Task: estimate the ML-r²SCAN result for Pt<sub>12</sub>VGe<sub>3</sub> (space group P4/mmm, #123).
Answer: plasma energy 2.22 eV

Task: estimate the ML-r²SCAN result for Pb<sub>3</sub>Ni<sub>10</sub>Al<sub>2</sub>YDy<sub>5</sub> (space group Cmce, #64).
Answer: plasma energy 2.63 eV

Q: What does ML-r²SCAN give for Sn<sub>4</sub>AuAg<sub>3</sub>La<sub>2</sub> (space group P-4m2, #115)?
A: The plasma energy is 4.10 eV.

Q: What does ML-r²SCAN give for Zn<sub>3</sub>CuCa<sub>4</sub> (space group Pmm2, #25)?
A: The plasma energy is 4.48 eV.

Q: What does ML-r²SCAN give for Al<sub>5</sub>ZnFe<sub>4</sub> (space group I4<sub>1</sub>/acd, #142)?
A: The plasma energy is 2.59 eV.

Task: estimate the ML-r²SCAN result for V<sub>4</sub>Ta<sub>7</sub>ZrC<sub>12</sub> (space group P-1, #2).
Answer: plasma energy 3.77 eV

Task: estimate the ML-r²SCAN result for RuSr<sub>2</sub>NaO<sub>6</sub> (space group P2<sub>1</sub>/c, #14).
Answer: plasma energy 0.46 eV

Q: What does ML-r²SCAN give for Cu3RuS4 (space group I-42m)?
A: The plasma energy is 2.29 eV.

Q: What does ML-r2SCAN, from the Fermi surface give for CdTi<sub>5</sub>B<sub>8</sub> (space group P-6m2, #187)?
A: The average plasma frequency ω<sub>p</sub> is 3.19 eV.

Q: What does ML-r²SCAN give for Ti<sub>2</sub>Zr<sub>4</sub>Ca<sub>3</sub>Te<sub>15</sub> (space group Pnma, #62)?
A: The plasma energy is 1.00 eV.

Q: What does ML-r²SCAN give for Al<sub>4</sub>Ir<sub>2</sub>Mn (space group Immm, #71)?
A: The plasma energy is 3.64 eV.

Task: estimate the ML-r²SCAN result for SnAg<sub>3</sub>La<sub>4</sub> (space group Pmm2, #25).
Answer: plasma energy 2.36 eV

Task: estimate the ML-r2SCAN+rVV10 result for BiInNa<sub>2</sub> (space group Fm-3m, #225).
Answer: plasma energy 3.01 eV

Q: What does ML-r²SCAN give for Zn<sub>3</sub>Rh<sub>2</sub>Ba (space group P6/mmm, #191)?
A: The Drude plasma frequency calculated with r2SCAN is 3.46 eV.

Task: estimate the ML-r2SCAN+rVV10 result for IrY<sub>6</sub>I (space group C2/m, #12).
Answer: plasma energy 1.77 eV

Q: What does ML-r²SCAN give for OsTc3N2 (space group P4/nmm)?
A: The plasma energy is 5.65 eV.